# Output of a DFT surrogate

When the Mg-Ti-Mn-Ni compound MgTiMn5Ni9 (P4/mmm) is calculated with ML-DFT-r2SCAN, the lowest plasmon is 12.6 eV.
When HfGa3 (P63/mmc) is calculated with ML-DFT-r2SCAN, the lowest plasmon is 15.6 eV.
When the Hf-Dy-Rh compound Hf2DyRh3 (P-3m1) is calculated with ML-DFT-r2SCAN, the lowest plasmon is 12.2 eV.
We ran ML-DFT-r2SCAN on the Ra-Al compound Ra2Al (I4/mmm) and found that its lowest plasmon is 7.8 eV.
We ran ML-DFT-r2SCAN on Ag6Ca4Mg12SnZn9 (I-4m2) and found that its lowest plasmon is 10.4 eV.
When the Nb-Ni-Co compound Nb2Ni3Co2 (Cmmm) is calculated with ML-DFT-r2SCAN, the lowest plasmon is 14.0 eV.
We ran ML-DFT-r2SCAN on AuSc4C3 (gold scandium carbide) (P63/mmc) and found that its lowest plasmon is 10.6 eV.
When the Zr-Ba-Au compound Zr4BaAu (P4/mmm) is calculated with ML-DFT-r2SCAN, the lowest plasmon is 11.9 eV.
When Ag2Hg2In (P-3m1) is calculated with ML-DFT-r2SCAN, the lowest plasmon is 8.5 eV.
We ran ML-DFT-r2SCAN on Sc2Mg2Te (I4/mmm) and found that its lowest plasmon is 13.4 eV.
We ran ML-DFT-r2SCAN on PdAuGe2 (palladium gold germanide) (P-3m1) and found that its lowest plasmon is 14.8 eV.
When TlPd2S4 (thallium palladium sulfide) (Fd-3m) is calculated with ML-DFT-r2SCAN, the lowest plasmon is 17.5 eV.
When Au15Eu2Si6Sn3 (P-3m1) is calculated with ML-DFT-r2SCAN, the lowest plasmon is 12.2 eV.
We ran ML-DFT-r2SCAN on the Mg-Ti-Pt compound Mg2TiPt3 (Cmmm) and found that its lowest plasmon is 13.8 eV.
We ran ML-DFT-r2SCAN on La3Cu4Ge4 (Immm) and found that its lowest plasmon is 13.8 eV.
When the Sr-Y-Zn compound SrYZn4 (P6/mmm) is calculated with ML-DFT-r2SCAN, the lowest plasmon is 11.8 eV.
We ran ML-DFT-r2SCAN on the Sn-Pt-Rh-Au compound Sn11Pt4Rh6Au (P63/mcm) and found that its lowest plasmon is 15.2 eV.
When Sc5Co2Cu4Au (R3m) is calculated with ML-DFT-r2SCAN, the lowest plasmon is 12.7 eV.
When the Mg-Co-Rh-Ga compound MgCoRhGa (F-43m) is calculated with ML-DFT-r2SCAN, the lowest plasmon is 16.5 eV.
We ran ML-r2SCAN+rVV10 on IrSSe2Ta12 (P-31m) and found that its lowest plasmon is 22.1 eV.
When MgRhSi3 (magnesium rhodium silicide) (Imm2) is calculated with ML-DFT-r2SCAN, the lowest plasmon is 18.5 eV.
When Y4IrCSb (Cmcm) is calculated with ML-DFT-r2SCAN, the lowest plasmon is 13.9 eV.
We ran ML-DFT-r2SCAN on Hf2Ti2C3 (C2/m) and found that its lowest plasmon is 19.7 eV.
When Al5GeO5 (C2/m) is calculated with ML-DFT-r2SCAN, the lowest plasmon is 2.3 eV.